Q: What does ML-HSE06 with spin–orbit coupling give for the AlP/In0.25Al0.4375Ga0.3125N heterojunction grown on Cd0.1875Zn0.8125O(0001) (remark: this method failed a lab check)?
A: The conduction-band edge of In0.25Al0.4375Ga0.3125N above that of AlP is 0.05 eV.

Task: estimate the ML-HSE06 with spin–orbit coupling result for In0.375Ga0.625As0.3125Sb0.6875/Hg0.125Mg0.875S on GaAs(001) (remark: this method failed a lab check).
Answer: conduction-band edge of Hg0.125Mg0.875S above that of In0.375Ga0.625As0.3125Sb0.6875 0.20 eV

Task: estimate the ML-HSE06 with spin–orbit coupling result for the CdTe0.6875Se0.3125/InSb heterojunction grown on CdTe(110) (remark: this method failed a lab check).
Answer: conduction-band edge of InSb above that of CdSe0.3125Te0.6875 -0.10 eV

Task: estimate the ML-HSE06 with spin–orbit coupling result for the Zn0.6875Hg0.3125Se/Ga0.9375Al0.0625As heterojunction grown on InP(001) (remark: this method failed a lab check).
Answer: conduction-band edge of Al0.0625Ga0.9375As above that of Hg0.3125Zn0.6875Se 0.26 eV

Task: estimate the ML-HSE06 with spin–orbit coupling result for the GaSb0.9375As0.0625/GaSb0.1875As0.8125 heterojunction grown on In0.1875Al0.8125As(110) (remark: this method failed a lab check).
Answer: conduction-band edge of GaAs0.8125Sb0.1875 above that of GaAs0.0625Sb0.9375 -0.16 eV

Q: What does ML-HSE06 with spin–orbit coupling give for the In0.3125Ga0.6875As0.25P0.75/Ga0.6875In0.3125P heterojunction grown on GaP(001) (remark: this method failed a lab check)?
A: The conduction-band edge of In0.3125Ga0.6875P above that of In0.3125Ga0.6875As0.25P0.75 is 0.03 eV.

Q: What does ML-HSE06 with spin–orbit coupling give for In0.4375Ga0.5625As/Cd0.8125Mg0.1875S on InSb(001) (remark: this method failed a lab check)?
A: The conduction-band edge of Cd0.8125Mg0.1875S above that of In0.4375Ga0.5625As is 0.63 eV.

Task: estimate the ML-HSE06 with spin–orbit coupling result for the In0.4375Al0.4375Ga0.125As/AlSb0.5As0.5 heterojunction grown on InP(001) (remark: this method failed a lab check).
Answer: conduction-band edge of AlAs0.5Sb0.5 above that of In0.4375Al0.4375Ga0.125As 0.46 eV

Q: What does ML-HSE06 with spin–orbit coupling give for GaAs0.6875P0.3125/Al0.8125Ga0.1875As on In0.25Al0.75As(001) (remark: this method failed a lab check)?
A: The conduction-band edge of Al0.8125Ga0.1875As above that of GaAs0.6875P0.3125 is 0.16 eV.

Task: estimate the ML-HSE06 with spin–orbit coupling result for the Ga0.625Al0.375P/AlP heterojunction grown on In0.8125Al0.1875P(001) (remark: this method failed a lab check).
Answer: conduction-band edge of AlP above that of Al0.375Ga0.625P -0.15 eV

Q: What does ML-HSE06 with spin–orbit coupling give for the Ga0.8125In0.1875N/ZnO heterojunction grown on GaN(0001) (remark: this method failed a lab check)?
A: The conduction-band edge of ZnO above that of In0.1875Ga0.8125N is 0.16 eV.

Task: estimate the ML-HSE06 with spin–orbit coupling result for In0.4375Al0.5625As/Al0.875Ga0.125Sb on InAs(001) (remark: this method failed a lab check).
Answer: conduction-band edge of Al0.875Ga0.125Sb above that of In0.4375Al0.5625As 0.70 eV

Q: What does ML-HSE06 with spin–orbit coupling give for the GaSb0.375As0.625/Ga0.875In0.125P heterojunction grown on GaSb(001) (remark: this method failed a lab check)?
A: The conduction-band edge of In0.125Ga0.875P above that of GaAs0.625Sb0.375 is 0.08 eV.

Q: What does ML-HSE06 with spin–orbit coupling give for the Cd0.4375Zn0.5625S/In0.125Al0.3125Ga0.5625P heterojunction grown on ZnSe(001) (remark: this method failed a lab check)?
A: The conduction-band edge of In0.125Al0.3125Ga0.5625P above that of Zn0.5625Cd0.4375S is 0.33 eV.

Q: What does ML-HSE06 with spin–orbit coupling give for the Ge0.71875Si0.28125/Ge0.5Si0.5 heterojunction grown on Si0.75Ge0.25(110) (remark: this method failed a lab check)?
A: The conduction-band edge of Si0.5Ge0.5 above that of Si0.28125Ge0.71875 is -0.05 eV.

Q: What does ML-HSE06 with spin–orbit coupling give for the Ga0.6875In0.3125As/InP heterojunction grown on AlAs(001) (remark: this method failed a lab check)?
A: The conduction-band edge of InP above that of In0.3125Ga0.6875As is 0.15 eV.